Learned estimates of DFT results for possibly hypothetical materials.

ML-HSE06 with spin–orbit coupling predicts that the AlxGa1−xP (x = 0.625)–Al0.3125Ga0.6875As0.25P0.75 heterointerface, coherently strained to (001)-oriented Al0.75Ga0.25P (remark: this method failed a lab check) has a CBM of the second layer relative to the first layer of 0.21 eV.

ML-HSE06 with spin–orbit coupling gives Al0.625Ga0.375P/AlAs0.5625P0.4375 on GaAs0.3125P0.6875(001) (remark: this method failed a lab check) a CBM of the second layer relative to the first layer of -0.09 eV.

ML-HSE06 with spin–orbit coupling predicts that the CdS–In0.0625Al0.3125Ga0.625As heterointerface, coherently strained to (001)-oriented In0.625Al0.375As (remark: this method failed a lab check) has a CBM of the second layer relative to the first layer of 0.42 eV.

ML-HSE06 with spin–orbit coupling predicts that GaAs0.6875P0.3125/In0.625Al0.375As on Ge(110) (remark: this method failed a lab check) has a CBM of the second layer relative to the first layer of -0.22 eV.

ML-HSE06 with spin–orbit coupling predicts that the AlxGa1−xN (x = 0.625)–InxGa1−xN (x = 0.0625) heterointerface, coherently strained to (0001)-oriented GaN (remark: this method failed a lab check) has a CBM of the second layer relative to the first layer of -0.92 eV.

ML-HSE06 with spin–orbit coupling predicts that ZnSe0.9375Te0.0625/In0.3125Al0.6875P on Ge(001) (remark: this method failed a lab check) has a CBM of the second layer relative to the first layer of -0.04 eV.

ML-HSE06 with spin–orbit coupling gives the InxGa1−xAs (x = 0.3125)–Al0.6875Ga0.3125As0.4375Sb0.5625 heterointerface, coherently strained to (001)-oriented InP (remark: this method failed a lab check) a CBM of the second layer relative to the first layer of 0.99 eV.

ML-HSE06 with spin–orbit coupling predicts that the In0.25Ga0.75As0.75Sb0.25–ZnS1−xTex (x = 0.625) heterointerface, coherently strained to (001)-oriented GaAs (remark: this method failed a lab check) has a CBM of the second layer relative to the first layer of 0.60 eV.

ML-HSE06 with spin–orbit coupling gives the GaSb–InP1−xSbx (x = 0.5) heterointerface, coherently strained to (110)-oriented InP0.5Sb0.5 (remark: this method failed a lab check) a CBM of the second layer relative to the first layer of -0.30 eV.

ML-HSE06 with spin–orbit coupling predicts that the AlxGa1−xSb (x = 0.5625)–InxGa1−xAs (x = 0.9375) heterointerface, coherently strained to (001)-oriented InAs (remark: this method failed a lab check) has a CBM of the second layer relative to the first layer of -1.33 eV.

ML-HSE06 with spin–orbit coupling gives the Al0.375Ga0.625As0.6875P0.3125–AlAs heterointerface, coherently strained to (001)-oriented GaP0.25Sb0.75 (remark: this method failed a lab check) a CBM of the second layer relative to the first layer of 0.02 eV.

ML-HSE06 with spin–orbit coupling predicts that the In0.5Ga0.5As0.3125P0.6875–InxGa1−xAs (x = 0.625) heterointerface, coherently strained to (001)-oriented InP (remark: this method failed a lab check) has a CBM of the second layer relative to the first layer of -0.43 eV.